Machine-learning estimates for possibly hypothetical materials (not simulated directly).

According to ML-r²SCAN with hybrid band edges, a GaN channel with an amorphous LaGaO₃ dielectric (remark: a learned potential made the glass; this method failed a lab check) has an electron barrier of 1.30 eV.

At the ML-DFT (r2SCAN) level, Ba2NaGeSb3 (P21/m) (remark: without LO-TO splitting) shows a highest zone-center phonon of 230 cm⁻¹.

At the ML-DFT (r2SCAN) level, the (170) surface of orthorhombic MgAgGa₂ (Cmcm) shows a surface energy of 0.80 J/m².

At the ML-r²SCAN with HSE06 band edges level, a La-on-Ca substitution in orthorhombic Ca₂Ga₆O₁₁ (Pnnm) (in the growth that favours it most) (remark: further charges may be stable) shows a formation energy with Fermi level in mid gap of -0.93 eV.

At the ML-r²SCAN with HSE06 band edges level, a HfRh₃/BeTe (110) Schottky contact (remark: this method failed a lab check) shows an electron barrier of 1.74 eV.

At the ML-r²SCAN+rVV10 with HSE06 band edges level, the Tl (101̄0)/monolayer BiOCl contact (remark: this method failed a lab check) shows an electron barrier of -0.38 eV.

At the ML-DFT (PBEsol) level, the (010) surface of SrCu3In3 (Pmmn) shows a surface energy of 0.92 J/m².

According to ML-r²SCAN+rVV10, hexagonal C₁₆H₁₆N₂S₂ (P6₃mc) has an electron effective mass of 4.0 electron masses.

According to ML-r²SCAN+rVV10, Ca2HgCl6 (C2/m) has a hole mass of 2.01 m_e.

According to ML-HSE06 with spin–orbit coupling, the InₓAl₁₋ₓAs (x = 0.3125)/ZnₓCd₁₋ₓSe (x = 0.5) interface on InP(001) (remark: this method failed a lab check) has a hole barrier from the first layer into the second of 0.61 eV.

According to ML-hybrid DFT (HSE06), the (101̄) surface of monoclinic CaInP₁₂ON₂₁ (P2₁/m) (from the bulk band edges) has an ionization energy of 6.75 eV.

According to ML-DFT (r2SCAN), NiV on amorphous HfSiO4 (remark: a learned potential made the glass) has a unrelaxed work of separation of 1.50 J/m².

According to ML-DFT (r2SCAN), the As_Ni + Ni_As antisite pair in tetragonal CaNi₂As₂ (I4/mmm) (charge: 0) has an energy to exchange two nearby atoms of 2.41 eV.

According to ML-DFT (r2SCAN), triclinic CaSiP₂PbO₉ (P1̄) has a static dielectric constant of 14.1.

At the ML-r²SCAN+rVV10 level, rhombohedral HC₁₂I₄NF₆ (R3m) shows an electron effective mass of 2.45 electron masses.

According to ML-r²SCAN+rVV10 with HSE06 band edges, the cubic C (110)/hexagonal CuScO₂ (112̄2) heterojunction has a valence offset (film less substrate) of -0.10 eV.

According to ML-DFT (r2SCAN), BaCa2PdO6(O2) (P2/m) has a mean lattice thermal conductivity with one isotope of each element at 300 K by the Boltzmann equation in r2SCAN of 4.1 W/(m K).

According to ML-r²SCAN+rVV10, an orthorhombic CaTi₂O₄ (001)/monoclinic Ga₄GeO₈ (001) junction (remark: this method failed a lab check) has a work of separation of 2.24 J/m².

According to ML-r²SCAN+D3, the (100) surface of SiSe2 (P21/c) has a surface energy of 0.07 J/m².

At the ML-GW (G0W0@r²SCAN) level, BaZnNi2GeSe6 (I-4) shows a predicted band gap of 1.20 eV.

According to ML-r²SCAN with HSE06 band edges, IrTe2 on c-BN(001) (remark: this method failed a lab check) has an electron barrier of 3.42 eV.

At the ML-r²SCAN+rVV10 level, I41/amd Sn(101) on P63/mmc Ti(10-11), fit 3 (remark: this method failed a lab check) shows a work of separation of 3.07 J/m².

At the ML-DFT (r2SCAN) level, tetragonal Ca₃Mn₃Si₆Rh₂Au (I4̄m2) shows a formation energy of -0.66 eV per atom.

At the ML-hybrid DFT (HSE06) level, a Mg-on-Cu substitution in hexagonal CaCuP (P6₃/mmc) (remark: further charges may be stable) shows a transition level above valence band (+1/0) of 0.40 eV.